compound & space group & system & theory & result \\
\hline
potassium aluminum telluride KAlTe$_{2}$ & I2$_{1}$3 & - & ML-DFT (r2SCAN) & heat of formation -0.92 eV/atom \\
C$_{2}$ON$_{2}$ & Ibca & (001) facet & ML-DFT (r2SCAN) & E$_{vac}$ − E$_{VBM}$ 8.22 eV \\